According to ML-r2SCAN, Mg2CoCuP2 (space group Ibam) has a largest magnetic moment from the spin density integrated over an atomic sphere of 0.97 μB.
At the ML-r2SCAN level, Fe3Ba4Al8 (space group Cmcm) shows a largest magnetic moment from the spin density integrated over an atomic sphere of 2.60 μB.
At the ML-r2SCAN level, rhombohedral CrLiS2 (space group R3m) shows a largest magnetic moment from the spin density integrated over an atomic sphere of 2.72 μB.
At the ML-r²SCAN+U level, orthorhombic Al2Si7Ni22O39 (space group Pnma) shows a largest magnetic moment from the spin density integrated over an atomic sphere of 1.71 μB.
At the ML-r2SCAN level, cubic Mn4YSc (space group F-43m) shows a largest magnetic moment from the spin density integrated over an atomic sphere of 3.78 μB.
At the ML-r2SCAN level, V3Co4Ge4 (space group Immm) shows a largest magnetic moment from the spin density integrated over an atomic sphere of 1.43 μB.
According to ML-r2SCAN, La6Co5Rh (space group C2/m) has a largest magnetic moment from the spin density integrated over an atomic sphere of 1.50 μB.
According to ML-r2SCAN, Cs3RbRu2O8 (space group P-3m1) has a largest magnetic moment from the spin density integrated over an atomic sphere of 0.80 μB.
At the ML-r2SCAN level, orthorhombic Cu3LaSr2O7 (space group Pmmm) shows a largest magnetic moment from the spin density integrated over an atomic sphere of 0.42 μB.
At the ML-r²SCAN+U level, Ni2SnN2O9 (space group P21/c) shows a largest magnetic moment from the spin density integrated over an atomic sphere of 1.69 μB.
At the ML-r²SCAN+U+rVV10 level, Cs7Fe4GeF20 (space group P212121) shows a largest magnetic moment from the spin density integrated over an atomic sphere of 3.87 μB.
According to ML-r2SCAN, monoclinic Pt5Ru5Bi8Mn2 (space group Pc) has a largest magnetic moment from the spin density integrated over an atomic sphere of 4.04 μB.
At the ML-r2SCAN level, tetragonal PdCuGaCr (space group P4_2mc) shows a largest magnetic moment from the spin density integrated over an atomic sphere of 3.26 μB.
According to ML-r²SCAN+U+rVV10, monoclinic Mn2Rb3Br8 (space group C2/m) has a largest magnetic moment from the spin density integrated over an atomic sphere of 4.28 μB.
At the ML-r2SCAN level, monoclinic MgGd2O4 (space group P2_1/m) shows a largest magnetic moment from the spin density integrated over an atomic sphere of 6.89 μB.
At the ML-r2SCAN level, CrZn12Ga3 (space group P4/mmm) shows a largest magnetic moment from the spin density integrated over an atomic sphere of 3.44 μB.
According to ML-r2SCAN, tetragonal Al8Zn4Gd (space group I4/mmm) has a largest magnetic moment from the spin density integrated over an atomic sphere of 7.08 μB.
According to ML-r2SCAN, trigonal HfCo2O6 (space group P-31m) has a largest magnetic moment from the spin density integrated over an atomic sphere of 0.69 μB.
At the ML-r2SCAN level, tetragonal Zr3Co2 (space group P4/nmm) shows a largest magnetic moment from the spin density integrated over an atomic sphere of 1.21 μB.
According to ML-r²SCAN+U, monoclinic MnFe3V4O16 (space group Pc) has a largest magnetic moment from the spin density integrated over an atomic sphere of 4.02 μB.
According to ML-r2SCAN, tetragonal FeGaIn2Hf6 (space group I-4m2) has a largest magnetic moment from the spin density integrated over an atomic sphere of 1.85 μB.
According to ML-r²SCAN+U, rhombohedral Fe2AsPF12 (space group R-3) has a largest magnetic moment from the spin density integrated over an atomic sphere of 3.64 μB.
According to ML-r2SCAN, V4ZnInC2 (space group P-6m2) has a largest magnetic moment from the spin density integrated over an atomic sphere of 0.37 μB.
At the ML-r2SCAN level, tetragonal TiCr (space group P4/nmm) shows a largest magnetic moment from the spin density integrated over an atomic sphere of 1.92 μB.